Values estimated by a neural network.

| formula | theory | ΔG_seg (bulk → GB) [eV] |
|---|---|---|
| Be in Pd at 700 K | ML-r²SCAN | -0.52 |
| P in Pt at 400 K | ML-r²SCAN | -1.49 |
| Zn in W at 850 K | ML-r²SCAN | -0.89 |
| Al host with N solute at T = 550 K | ML-r²SCAN | -0.36 |
| Mo host with Al solute at T = 850 K | ML-r²SCAN | -0.22 |
| Ni host with Te solute at T = 700 K | ML-r²SCAN | -0.92 |
| B in Pd at 650 K | ML-r²SCAN | -0.32 |
| Rh host with Bi solute at T = 400 K | ML-r²SCAN | -0.97 |
| Ag host with Li solute at T = 400 K | ML-r²SCAN | -0.10 |
| P in Ir at 450 K | ML-r²SCAN | -1.80 |
| Ti host with Ca solute at T = 650 K | ML-r²SCAN | -0.32 |
| Ru host with Li solute at T = 550 K | ML-r²SCAN | -0.51 |